Formula, Symmetry, Functional, Remark, Highest zone-center phonon frequency [cm⁻¹]
Lu4Bi6Sb2Te15, Cc, ML-r2SCAN+rVV10, without LO-TO splitting, 172
Co₃Ga₃Mn₂O₁₂, C2/m, ML-r2SCAN+U, without LO-TO splitting, 757
Ce3ThC8N16, R3, ML-DFT (r2SCAN), without LO-TO splitting, 2326
P₂SrZn₂, P3̄m1, ML-DFT (r2SCAN), without LO-TO splitting, 284
RbPrS4, P4/nbm, ML-r2SCAN+rVV10, without LO-TO splitting, 487
AlCoLa₂O₆, R3̄, ML-r2SCAN+U, without LO-TO splitting, 757
CuMnO₄V, Pnma, ML-r2SCAN+U, without LO-TO splitting, 843
GeO₈Sr₆, Fm3̄m, ML-r2SCANh, without LO-TO splitting, 512